These calculated values have been blurred a little, so none is exact

According to approximate HSE06, a W_Hf substitution next to a V_Hf vacancy in monoclinic HfO2 (remark: W_Hf–v_Hf can rearrange into a lower defect; v_Hf(-4) may not be converged) has a fixed-charge binding energy for W_Hf(+2) + v_Hf(-4) → W_Hf–v_Hf(-2) of 2.9 eV.
At the approximate HSE06 level, the Ga_As-In_Ga pair in zinc-blende GaAs [F-43m] shows a binding energy with the Fermi level at mid-gap of 0.31 eV.
At the approximate HSE06 level, the Al_Si-P_Si pair in zircon-type HfSiO4 shows a ε(+1/0) referenced to the valence band edge of 0.2 eV.
At the approximate HSE06 level, the nearest-neighbour pair of an interstitial N atom and Cl occupying one C site in 4H-SiC (remark: N_i can rearrange into a lower defect) shows a complex binding energy, Cl_C(0) + N_i(-1) → Cl_C–N_i(-1) of 1.93 eV.